Rough figures, taken from calculations and perturbed at random.

Approximate r²SCAN | Tl in place of Ge or Si at the interface of Ge on Si(110) (1.59×10¹⁴ per cm²) | interfacial segregation energy (Ge bulk reference) | 0.06 eV
The interfacial segregation energy (Si bulk reference) for an interfacial Se_Ge or Se_Si defect in the Si0.5Ge0.5/Si(111) heterostructure (1.95×10¹⁴ cm⁻²) (remark: the alloy is an ordered stand-in), according to approximate HSE, is about -0.1 eV.
Based on approximate HSE, the E_seg (relative to bulk Si0.5Ge0.5) for an interfacial Zn_Ge or Zn_Si defect in the Si0.5Ge0.5/Si(110) heterostructure (1.19×10¹⁴ cm⁻²) (remark: the alloy is an ordered stand-in) is estimated at 0.09 eV.
Approximate r²SCAN E_seg (relative to bulk GaAs) for F as an interstitial at the interface of GaAs on Ge(110) (1.46×10¹⁴ per cm²): -0.1 eV.
In the case of Tl in place of Ge or Si at the interface of Si0.5Ge0.5 on Si(111) (0.65×10¹⁴ per cm²) (remark: the alloy is an ordered stand-in), the interfacial segregation energy (Si bulk reference) from approximate r²SCAN is -0.06 eV.
